Neural-network predictions

Within ML-r2SCAN, a neutral missing yttrium atom in YRu2Ge2 (I4/mmm, #139) (Y-rich) is found to have a defect formation energy of 4.84 eV.
Migration of the tin vacancy in Sr2Al2Sn2P4O19 (C2/c, #15) (ion charge: 2, path: the easiest) was studied in ML-r2SCAN on a learned potential's paths, where its migration barrier equals 2.34 eV.
Within ML-r2SCAN, the (121) surface of Ag2HgSiTe3S (Fmm2) is found to have a surface energy of 0.25 J/m².
I4/mcm W5Si3(100) on F-43m InP(110) was studied in ML-r2SCAN+rVV10 with HSE06 band edges (remark: this method failed a lab check), where its electron barrier equals 0.39 eV.
Rh in Pt at 500 K was studied in ML-r2SCAN, where its free energy of segregation to grain boundaries equals 0.06 eV.
K2CeUTe4 (P2/m, #10) was studied in ML-r2SCAN+rVV10, where its predicted band gap equals 0.46 eV.
the BaGe0.5Hf0.5O3/Ca0.5Pb0.5Sn0.5Ti0.5O3 interface on PbSnO3(001) was studied in an ML model of a dielectric-dependent hybrid + spin-orbit coupling (remark: this method failed a lab check), where its electron barrier from the first layer into the second equals -1.79 eV.
the ZrSiTe/1L GaS contact was studied in ML-r2SCAN+rVV10, where its unrelaxed work of separation equals 0.24 J/m².
Within ML-r2SCAN+rVV10, Sc5In2Te2 (Cmce) is found to have a plasma frequency of 1.46 eV.
monoclinic MgB12C2 was studied in ML-r2SCAN, where its bulk modulus equals 230 GPa.
The (101) surface of W9Re (P4/mmm) was studied in ML-RPBE, where its adsorption energy of O by RPBE equals -1.59 eV.
Within ML-HSE06, a missing bismuth atom in LuBiO3 (C2/c, #15) (remark: further charges may be stable) is found to have a transition level above valence band (0/-1) of 1.13 eV.
MgIn2SiN4 (P21/m, #11) was studied in an ML model of an optimally tuned hybrid with spin-orbit coupling, where its predicted band gap equals 2.63 eV.
Within ML-r2SCAN+rVV10, amorphous As21Ge51Se11Te17 (remark: a learned potential made the glass) is found to have a density of 5.18 g/cm³.
Within ML-HSE06, on the structure from r2SCAN+U, NaCr(SO4)2 (C2/m, #12) is found to have an electronic permittivity of 2.67.
the Bi2TeSe2(010) surface (C2/m, #12) was studied in ML-r2SCAN+rVV10, where its ionization potential equals 5.25 eV.
Within ML-r2SCAN+rVV10, amorphous Y0.71Ta0.29OxNy (N/(N+O) = 0.26) (remark: a learned potential made the glass) is found to have a Young's modulus of 113 GPa.
amorphous Si38Sr35Ti27 oxide was studied in ML-r2SCAN (remark: a learned potential made the glass), where its formation energy equals -3.17 eV/atom.
the KNb0.5Ta0.5O3/BiY0.5Al0.5O3 interface on LaAl0.75Ga0.25O3(001) was studied in an ML model of a dielectric-dependent hybrid + spin-orbit coupling (remark: this method failed a lab check), where its electron barrier from the first layer into the second equals 0.94 eV.
the Sc2(CO3)3(111) surface (I213, #199) was studied in ML-r2SCAN, where its ionization potential equals 7.57 eV.
Within ML-r2SCAN+rVV10, amorphous C75Mg25 oxide (remark: a learned potential made the glass) is found to have a density of 2.82 g/cm³.
Within ML-HSE06, Ba2Ta3WO12 (R-3m, #166) is found to have a predicted band gap of 1.64 eV.
Interstitial Zn in ZnS (P3221) (in the growth that favours it most) was studied in ML-r2SCAN+rVV10 with HSE06 band edges (remark: further charges may be stable), where its formation energy with Fermi level in mid gap equals 1.84 eV.
The (110) surface of Pd2InS (P4/mmm) was studied in ML-r2SCAN, where its work function equals 4.60 eV.